A fitted model's guesses for known or invented materials.

According to ML-DFT-r2SCAN, Er3Si5 on Cd2SeTe(001) has an interfacial energy σ of -0.4 J/m2.
At the ML-HSE06 with spin–orbit coupling level, a germanium/InAlP (In fraction 0.25) heterostructure, strained to GaAs (001) (remark: this method failed a lab check) shows a valence band offset ΔEv (positive if lower in In0.25Al0.75P) of 1.4 eV.
According to ML-DFT-HSE06, K2NaAlSb2 (space group No. 72) has a predicted band gap Eg of 1.7 eV.
According to ML-DFT-r2SCAN, NiW7 (201) (space group No. 123) has a work function φ of 4.5 eV.
According to ML-DFT-r2SCAN, Ni6GeB2 (space group No. 12) has a G of 71 GPa.
At the ML-DFT-r2SCAN level, HfTa2Mn9RuPt4 (001) (space group No. 1) shows a surface energy σ of 2.0 J/m2.
At the ML-DD-RSH-CAM level, a vacancy on the P sublattice in CdGeP2 (space group No. 122) (remark: further charges may be stable) shows an acceptor ionization energy (0/−) of 0.7 eV.
At the ML-r2SCAN with HSE06 band edges level, Pd on La's site in La2W2O9 (space group P-1) (remark: further charges may be stable) shows a (+/0) donor level above the valence band of 1.4 eV.